Compound  Symmetry  Theory  Longitudinal acoustic velocity [km s⁻¹]
Ca-Ir-Pt compound Ca4IrPt  C2/c  ML-DFT (r2SCAN)  3.41